Rough figures, taken from calculations and perturbed at random

formula & space group & case & theory & remark & result \\
\hline
wurtzite GaN & P6_3mc & complex of Ga-site Al and a N vacancy (Al_Ga–V_N) & approximate HSE06 & - & binding energy (positive if they attract) (Fermi level at the conduction band's bottom) -0.39 eV \\
monoclinic O2Zr & - & complex of Zr-site La and Zr-site Sr (La_Zr–Sr_Zr) & approximate HSE06 & - & binding energy (positive if they attract) (Fermi level at the conduction band's bottom) -0.26 eV \\
C & Fd-3m & complex of a Ge substitutional and a Sn substitutional (Ge_C–Sn_C) & approximate HSE06 & Ge_C–Sn_C(0) may not be converged & binding energy (positive if they attract) (between neutral defects) -3.75 eV \\
ordered Hf0.5Zr0.5O2 & Pc & complex of Zr-site Y and an O vacancy (Y_Zr–V_O), chemically ordered alloy & approximate HSE06 & - & binding energy (positive if they attract) (Y_Zr(-1) + v_O(+1) → Y_Zr–v_O(0)) 0.42 eV \\
tetragonal O3SrTi & I4/mcm & complex of Ti-site Mg and an O vacancy (Mg_Ti–V_O) & approximate HSE06 & sensitive to the host's soft mode; the perfect host can distort, which the reference lacks; the host may rearrange around Mg_Ti–v_O(+2); the host may rearrange around Mg_Ti(0) & binding energy (positive if they attract) (Fermi level at the host's own trapped hole's level) 0.32 eV \\
anatase (O2Ti) & - & complex of O-site N and an O vacancy (N_O–V_O) & approximate HSE06 & N_O–v_O(+7) may not be converged; a level of N_O–v_O may be missing & binding energy (positive if they attract) (N_O(+5) + v_O(+2) → N_O–v_O(+7)) -0.39 eV \\
theta-Al2O3 & C2/m & complex of Al-site Si and an O vacancy (Si_Al–V_O) & approximate HSE06 & Si_Al–v_O(+3) has rearranged away from the named sites & binding energy (positive if they attract) (Fermi level at the valence band's top) -0.66 eV \\
monoclinic Ga2O3 & - & complex of Ga-site Ge and Ga-site Ge (Ge_Ga–Ge_Ga) & approximate HSE06 & - & binding energy (positive if they attract) (between neutral defects) -0.3 eV \\
zincblende GaP & - & complex of Ga-site Cd and a P vacancy (Cd_Ga–V_P) & approximate HSE06 & v_P can rearrange into a lower defect & binding energy (positive if they attract) (Cd_Ga(-1) + v_P(+1) → Cd_Ga–v_P(0)) 1.28 eV \\
bixbyite In2O3 & Ia-3 & complex of O-site N and interstitial F (N_O–F_i) & approximate HSE06 & N_O–F_i(0) can rearrange into a lower defect; the host may rearrange around N_O–F_i(0); N_O–F_i can rearrange into a lower defect; F_i can rearrange into a lower defect & binding energy (positive if they attract) (N_O(+1) + F_i(-1) → N_O–F_i(0)) 0.7 eV \\
alpha-quartz O2Si & - & complex of Si-site Al and Si-site Al (Al_Si–Al_Si) & approximate HSE06 & - & binding energy (positive if they attract) (Al_Si(0) + Al_Si(0) → Al_Si–Al_Si(0)) 0.26 eV \\
diamond cubic Si & Fd-3m & complex of a C substitutional and a Te substitutional (C_Si–Te_Si) & approximate HSE06 & - & binding energy (positive if they attract) (C_Si(0) + Te_Si(+1) → C_Si–Te_Si(+1)) 0.12 eV \\
cubic AsGa & - & complex of As-site N and As-site O (N_As–O_As) & approximate HSE06 & - & binding energy (positive if they attract) (N_As(0) + O_As(+1) → N_As–O_As(+1)) 0.12 eV \\
3C-SiC & F-43m & vacancy of C next to a vacancy of C & approximate HSE06 & - & binding energy (positive if they attract) (Fermi level at mid-gap) -0.22 eV \\
hafnon (HfO4Si) & - & complex of a Si-on-Hf antisite and Hf-site Ti (Si_Hf–Ti_Hf) & approximate HSE06 & Si_Hf–Ti_Hf(-4) may not be converged & binding energy (positive if they attract) (Si_Hf(-2) + Ti_Hf(-2) → Si_Hf–Ti_Hf(-4)) -0.61 eV \\
β-Si3N4 & P63/m & vacancy of Si next to interstitial H & approximate HSE06 & the host may rearrange around v_Si–H_i(0); v_Si can rearrange into a lower defect & binding energy (positive if they attract) (between neutral defects) 5.72 eV \\
2H-S2W & - & complex of S-site Cl and a W vacancy (Cl_S–V_W) & approximate HSE06 & - & binding energy (positive if they attract) (Cl_S(+1) + v_W(-1) → Cl_S–v_W(0)) 1.72 eV \\
tetragonal OSn & - & complex of O-site N and O-site N (N_O–N_O) & approximate HSE06 & - & binding energy (positive if they attract) (between neutral defects) 0.24 eV \\
CuAu-type In0.5Ga0.5As & - & complex of Ga-site Zn and an As vacancy (Zn_Ga–V_As), chemically ordered alloy & approximate HSE06 & - & binding energy (positive if they attract) (Zn_Ga(-1) + v_As(+1) + 2 h⁺ → Zn_Ga–v_As(+2)) 0.55 eV \\
hexagonal La2O3 & P-3m1 & complex of La-site Si and a native O interstitial (Si_La–O_i) & approximate HSE06 & - & binding energy (positive if they attract) (Si_La(+1) + O_i(+1) → Si_La–O_i(+2)) 0.35 eV \\
GaInO4Zn & P2/m & complex of O-site F and In-site W (F_O–W_In), chemically ordered alloy & approximate HSE06 & - & binding energy (positive if they attract) (between neutral defects) -0.54 eV \\
baddeleyite-type HfO2 & - & complex of Hf-site Mg and Hf-site Y (Mg_Hf–Y_Hf) & approximate HSE06 & the host may rearrange around Mg_Hf–Y_Hf(+2); the host may rearrange around Mg_Hf(+1); the host may rearrange around Y_Hf(+1) & binding energy (positive if they attract) (Mg_Hf(+1) + Y_Hf(+1) → Mg_Hf–Y_Hf(+2)) 0.86 eV \\
BN & F-43m & interstitial H next to interstitial H & approximate HSE06 & - & binding energy (positive if they attract) (H_i(+1) + H_i(+1) → H_i–H_i(+2)) -0.85 eV \\
rutile O2Sn & P4_2/mnm & complex of Sn-site Ga and Sn-site Sb (Ga_Sn–Sb_Sn) & approximate HSE06 & - & binding energy (positive if they attract) (Ga_Sn(+1) + Sb_Sn(+1) → Ga_Sn–Sb_Sn(+2)) 0 eV \\